Rough figures, taken from calculations and perturbed at random

formula, case, theory, E_bind (positive means attraction) for Fermi level in the middle of the gap [eV]
m-HfO2, O(i)-W(Hf) complex, approximate DFT-HSE06, 1.33